Surrogate-model predictions

formula & method & remark & ideal work of separation [J m⁻²] \\
\hline
FeSi(100) on Ag$_2$O(100) & ML-predicted r2SCAN+rVV10 & - & 3.12 \\
Ta$_5$Si$_3$(110) on NbRuSb(110) & ML-predicted r2SCAN+rVV10 & this method failed a lab check: work of separation & 3.67 \\
TiTe$_2$(0001) on RuB$_2$(100) & ML-predicted r2SCAN+rVV10 & - & 0.94 \\
Be(0001) on YGa$_2$(10$\bar{1}$1) & ML-predicted r2SCAN+rVV10 & - & 2.32 \\
ScPd$_3$(100) on InGaSb$_2$(001) [zincblende (100)] & ML-predicted r2SCAN+rVV10 & this method failed a lab check: work of separation & 2.31 \\
I4/mmm In(101) on I4/m CsAgO(100) & ML-predicted r2SCAN+rVV10 & this method failed a lab check: work of separation & 0.51 \\
CuBS$_2$(101) on Ba$_2$ZnSb$_2$(010) & ML-predicted r2SCAN+rVV10 & - & 1.11 \\
I-42m Cu2CdGeSe4(001) on I-4 ZnGa2Te4(001) & ML-predicted r2SCAN+rVV10 & - & 0.68 \\